Calculated results with some random noise added

approximate HSE06 predicts that a complex of a Hf_Ga substitution and Mg on the Ga site in β-Ga2O3 has a binding energy for all-neutral constituents of 3.71 eV. approximate HSE06 gives Sn on Si's site next to interstitial H in α-quartz SiO2 (space group P3221) an energy lowering upon pairing, Sn_Si(0) + H_i(-1) → Sn_Si–H_i(-1) of 2.05 eV. approximate HSE06 predicts that a complex of the V_Si defect and substitutional B on the Si site at nearest-neighbour separation in 4H-SiC (remark: B_Si–v_Si(-4) may not be converged; B_Si–v_Si can rearrange into a lower defect; v_Si(-4) may not be converged; v_Si can rearrange into a lower defect) has a binding energy when E_F lies at the conduction band's bottom of -0.21 eV. approximate HSE06 gives a single Sn atom replacing Ga adjacent to O at an interstitial site in crystalline InGaZnO4, with Ga and Zn ordered in rows a binding energy of the -1 complex of 1.4 eV. approximate HSE06 gives the Al_La-H_i pair in hexagonal La2O3 (space group P-3m1) a binding energy, neutral complex from neutral partners of 1.07 eV. approximate HSE06 predicts that the C_N substitutional defect adjacent to a single B atom replacing Al in wurtzite AlN (space group P63mc) has a binding energy (attraction positive) for B_Al(0) + C_N(0) → B_Al–C_N(0) of 0.79 eV. approximate HSE06 predicts that substitutional Lu on the Hf sublattice paired with Nb replacing a Hf atom in monoclinic HfO2 has a binding energy of the neutral pair of 3.54 eV. approximate HSE06 gives a complex of an Al atom occupying a Si site and a H interstitial in zircon, ZrSiO4 a binding energy associated with Al_Si(-1) + H_i(-1) → Al_Si–H_i(-2) of -0.36 eV. approximate HSE06 gives Si on Sc's site next to Si on Sc's site in bixbyite Sc2O3 a fixed-charge binding energy for Si_Sc(+1) + Si_Sc(+1) + h⁺ → Si_Sc–Si_Sc(+3) of 0.72 eV. approximate HSE06 predicts that Sn substituting for Si and one Ni atom in an interstitial position side by side in Si-I (remark: Sn_Si–Ni_i(0) is lower with its parts further apart) has a binding energy at E_F = the conduction band's bottom of 0.09 eV. approximate HSE06 gives Be at a site normally held by B adjacent to substitutional C on the N site in zinc-blende BN an association energy for Be_B(-1) + C_N(-1) → Be_B–C_N(-2) of -1.56 eV. approximate HSE06 predicts that As replacing a Ga atom paired with As in place of one Ga atom in zinc-blende GaAs (space group F-43m) (remark: the host may rearrange around As_Ga–As_Ga(0)) has an equilibrium binding energy at the conduction band's bottom of 0.41 eV. approximate HSE06 predicts that F on the N site paired with an In atom occupying a Ga site in wurtzite GaN has a binding energy (positive if they attract) (Fermi level at mid-gap) of -0.18 eV. approximate HSE06 predicts that a vacancy left by a missing Zn atom immediately neighbouring the H_i defect in zinc-blende ZnSe (space group F-43m) (remark: the host may rearrange around v_Zn–H_i(+1)) has a fixed-charge binding energy for v_Zn(0) + H_i(+1) → v_Zn–H_i(+1) of 0.95 eV. approximate HSE06 gives the nearest-neighbour pair of Na occupying one Zn site and substitutional F on the O site in wurtzite ZnO (remark: a level of Na_Zn may be missing) a neutral-state association energy of 3.59 eV. approximate HSE06 predicts that Y substituting for Hf next to a H_i interstitial in HfZrO4 (space group Pc) (an ordered alloy) has a binding energy of the pair in charge state 0 of -0.09 eV. approximate HSE06 predicts that the 1NN complex of a single C atom replacing Al with Ti on the Al sublattice in sapphire (Al2O3) (remark: C_Al–Ti_Al(0) has rearranged away from the named sites) has a binding energy in the neutral charge state of 0.93 eV.